Compound; Symmetry; Method; ħω_p (max) [eV]
AlAuAg2; No. 15; ML-r2SCAN; 7.23
AlGa2Au6; No. 12; ML-r2SCAN; 7.20
Al3SiNi9Ir8Pd3; P4mm; ML-r2SCAN; 4.12
Au8MgBa; No. 63; ML-r2SCAN; 4.93
Ru13Ca2Ba; No. 160; ML-r2SCAN; 3.53
RhNi3Ge2; No. 26; ML-r2SCAN; 3.21
Nb2Ta2Zr; No. 166; ML-r2SCAN; 5.88
Mo3C2; No. 62; ML-r2SCAN; 4.15